{"formula": "Mg2SeS", "sg": "P3m1", "case": "interstitial Mg", "xc": "ML-hybrid DFT (HSE06)", "remark": "further charges may be stable", "donor level (+/0) above E_v [eV]": 3.47}
{"formula": "ScInGa2N4", "sg": "P63/m", "case": "Sn on In's site", "xc": "ML-r2SCAN with HSE06 band edges", "remark": "further charges may be stable", "donor level (+/0) above E_v [eV]": 2.61}
{"formula": "Ba₅Ta₄O₁₅", "sg": "P-3m1, trigonal", "case": "O-site vacancy", "xc": "ML-DD-RSH-CAM", "remark": "further charges may be stable", "donor level (+/0) above E_v [eV]": 5.14}
{"formula": "BaV₂TeO₈", "sg": "P2₁/c, monoclinic", "case": "Er replacing Ba", "xc": "ML-hybrid DFT (HSE06)", "remark": "further charges may be stable; 4f levels left out", "donor level (+/0) above E_v [eV]": 2.24}
{"formula": "BaCaO2", "sg": "Pnma", "case": "Ce on Ca's site", "xc": "ML-r2SCAN with HSE06 band edges", "remark": "further charges may be stable", "donor level (+/0) above E_v [eV]": 4.05}
{"formula": "Y₃Mg₂VS₈", "sg": "R-3m, rhombohedral", "case": "C replacing S", "xc": "ML-hybrid DFT (HSE06)", "remark": "further charges may be stable", "donor level (+/0) above E_v [eV]": 0.94}
{"formula": "Ti₂SiO₆", "sg": "P222, orthorhombic", "case": "F replacing O", "xc": "ML-hybrid DFT (HSE06)", "remark": "further charges may be stable", "donor level (+/0) above E_v [eV]": 3.77}
{"formula": "beryllium silicon nitride (BeSiN₂)", "sg": "Pna2₁, orthorhombic", "case": "C replacing N", "xc": "ML-r2SCAN with HSE06 band edges", "remark": "further charges may be stable", "donor level (+/0) above E_v [eV]": 0.69}
{"formula": "Ca2ZnO3", "sg": "Cmc21", "case": "O vacancy", "xc": "ML-hybrid DFT (HSE06)", "remark": "further charges may be stable", "donor level (+/0) above E_v [eV]": 2.56}
{"formula": "Bi2Ti4O11", "sg": "C2/c", "case": "F on O's site", "xc": "ML-r2SCAN with HSE06 band edges", "remark": "further charges may be stable", "donor level (+/0) above E_v [eV]": 3.54}
{"formula": "Y₄N₂Po₃", "sg": "C2/m, monoclinic", "case": "N-site vacancy", "xc": "ML-DD-RSH-CAM", "remark": "further charges may be stable", "donor level (+/0) above E_v [eV]": 1.13}
{"formula": "Mg₃ZnO₄", "sg": "P-43m, cubic", "case": "H replacing O", "xc": "ML-hybrid DFT (HSE06)", "remark": "further charges may be stable", "donor level (+/0) above E_v [eV]": 4.03}
{"formula": "Zn2SnO4", "sg": "P4122", "case": "Sb on Sn's site", "xc": "ML-r2SCAN with HSE06 band edges", "remark": "further charges may be stable", "donor level (+/0) above E_v [eV]": 3.27}
{"formula": "Y5As2O10Br", "sg": "P-1", "case": "Se on Br's site", "xc": "ML-r2SCAN with HSE06 band edges", "remark": "further charges may be stable", "donor level (+/0) above E_v [eV]": 1.02}
{"formula": "aluminum orthoarsenate (AlAsO₄)", "sg": "P3₁21, trigonal", "case": "Se replacing As", "xc": "ML-DD-RSH-CAM", "remark": "further charges may be stable", "donor level (+/0) above E_v [eV]": 6.17}
{"formula": "Na₂LiVO₄", "sg": "I-4, tetragonal", "case": "vanadium-site vacancy", "xc": "ML-r2SCAN with HSE06 band edges", "remark": "further charges may be stable", "donor level (+/0) above E_v [eV]": 2.79}
{"formula": "Al₂₇P₂₆N", "sg": "P1, triclinic", "case": "P on the Al site", "xc": "ML-hybrid DFT (HSE06)", "remark": "further charges may be stable", "donor level (+/0) above E_v [eV]": 1.53}
{"formula": "C10H11N3O2S", "sg": "Cc", "case": "interstitial S", "xc": "ML-r2SCAN with HSE06 band edges", "remark": "further charges may be stable", "donor level (+/0) above E_v [eV]": 0.56}
{"formula": "Sr2TaN3", "sg": "C2/c", "case": "N vacancy", "xc": "ML-r2SCAN with HSE06 band edges", "remark": "further charges may be stable", "donor level (+/0) above E_v [eV]": 2.60}
{"formula": "Sr₃LaP₃", "sg": "R3c, rhombohedral", "case": "Sr on the P site", "xc": "ML-r2SCAN+rVV10 with HSE06 band edges", "remark": "further charges may be stable", "donor level (+/0) above E_v [eV]": 1.14}
{"formula": "BeSiSbP", "sg": "Cc, monoclinic", "case": "P-site vacancy", "xc": "ML-DD-RSH-CAM", "remark": "further charges may be stable", "donor level (+/0) above E_v [eV]": 0.59}
{"formula": "CdGaON", "sg": "Pca2₁, orthorhombic", "case": "H interstitial", "xc": "ML-hybrid DFT (HSE06)", "remark": "further charges may be stable", "donor level (+/0) above E_v [eV]": 1.65}
{"formula": "YCuSe2", "sg": "C2/m", "case": "Fe on Y's site", "xc": "ML-DD-RSH-CAM", "remark": "further charges may be stable", "donor level (+/0) above E_v [eV]": 0.01}
{"formula": "SrCa₂P₂", "sg": "P-3m1, trigonal", "case": "O replacing P", "xc": "ML-r2SCAN+rVV10 with HSE06 band edges", "remark": "further charges may be stable", "donor level (+/0) above E_v [eV]": 1.86}